Surrogate-model predictions

rhombohedral Bi₄Se₃(0001)/cubic InP(111)B | ML-estimated r2SCAN+rVV10 (remark: this method failed a lab check: work of separation) | work of interfacial separation 0.44 J/m²
tetragonal NbIr(101)/tetragonal TiSb₂(112) | ML-estimated r2SCAN+rVV10 | work of interfacial separation 2.91 J/m²